Properties predicted by machine learning for materials that may not exist (not simulated directly).

compound  space group  theory  G [GPa]
Mg8Zn2Ga6SiSnSb6  P1  ML-r2SCAN+rVV10  27.1
Rh5IrZn6  Cmmm  ML-DFT (r2SCAN)  84
Cu3In2Sn  P6/mmm  ML-DFT (PBEsol)  34.4
NaTaN2  R-3m  ML-r2SCAN+rVV10  107
MnNbNi4Ru2  Amm2  ML-DFT (r2SCAN)  93
NbVSb4  Cm  ML-r2SCAN+rVV10  72
Er4SnC2Sb  P-6m2  ML-DFT (r2SCAN)  57
V5Rh6Si  P-6m2  ML-DFT (r2SCAN)  109